# Output of a DFT surrogate (not calculations)

## tetragonal intermetallic Ti4VRh3 (P4/mmm)
ML-r2SCAN results
formation energy per atom: -0.64 eV per atom

## trigonal Ta3Se2S4 (P3m1)
ML-r2SCAN+rVV10 results
formation energy per atom: -1.10 eV per atom

## rhombohedral Zr3BeCu3C5 (zirconium beryllium copper carbide) (R-3m)
ML-r2SCAN results
formation energy per atom: -0.31 eV per atom

## monoclinic C15H10CsNO4 (P21)
ML-r2SCAN+rVV10 results
formation energy per atom: -0.29 eV per atom

## Tl2Na2HfTe4 (C2/m)
ML-HSE06 results
formation energy per atom: -0.80 eV per atom

## monoclinic Sr2ZnI6 (strontium zinc iodide) (P21/c)
ML-r2SCAN results
formation energy per atom: -1.51 eV per atom

## tetragonal Bi7Sb3As10Ru4O35 (P4/mbm)
ML-r2SCAN results
formation energy per atom: -1.22 eV per atom

## rhombohedral RbTiSe2 (rubidium titanium selenide) (R-3m)
ML-r2SCAN+rVV10 results
formation energy per atom: -1.40 eV per atom